Surrogate-model predictions

bulk 2H-MoS2, single Sr atom replacing Mo and a single W atom replacing Mo on neighbouring sites by ML-HSE06 -> stabilization energy of the pair in Sr_Mo(-2) + W_Mo(0) → Sr_Mo–W_Mo(-2) -0.01 eV